# Predictions of a model fitted to DFT for materials that may not exist

formula; space group; theory; compression modulus [GPa]
UMgSb₂; P4/nmm, No. 129; ML-r2SCAN; 58
CaMnNbFe₂F₁₄; I4/mmm, No. 139; ML-r²SCAN+U; 78